Machine-learning estimates, not calculations

- wurtzite gallium(III) nitride, Li-Sr pair (Li<sub>Ga</sub>–Sr<sub>Ga</sub>): ML-predicted HSE06 (remark: shallow levels aren't counted) (0/+) donor level above the valence band 0.27 eV
- cubic CeO2, Mg on Ce's site next to Mn on Ce's site: surrogate HSE06 (remark: shallow levels aren't counted) (−/0) acceptor level above the valence band 1.11 eV
- m-hafnia, Ca-Ni pair (Ca<sub>Hf</sub>–Ni<sub>Hf</sub>): estimated HSE06 (remark: shallow levels aren't counted) (4−/3−) transition level above the valence band 2.28 eV
- monoclinic zirconium dioxide, Mg-Li pair (Mg<sub>Zr</sub>–Li<sub>i</sub>): ML-HSE06 (remark: shallow levels aren't counted) (−/+) transition level above the valence band 1.08 eV
- alpha-quartz germania (P3<sub>1</sub>21), Ga-Fe pair (Ga<sub>Ge</sub>–Fe<sub>i</sub>): ML-HSE06 (remark: shallow levels aren't counted) (0/+) donor level above the valence band 3.11 eV
- 4H-silicon carbide, Co-Sc pair (Co<sub>Si</sub>–Sc<sub>Si</sub>): ML-estimated HSE06 (remark: shallow levels aren't counted) (3−/2−) triple acceptor level above the valence band 2.42 eV
- zinc-blende SiGe (F-43m), F on Ge's site next to interstitial Na, an ordered alloy: ML-predicted HSE06 (remark: shallow levels aren't counted) (0/+) donor level above the valence band 0.43 eV
- theta-aluminum oxide, As-Cu pair (As<sub>Al</sub>–Cu<sub>i</sub>): estimated HSE06 (remark: shallow levels aren't counted) (0/+) donor level above the valence band 4.97 eV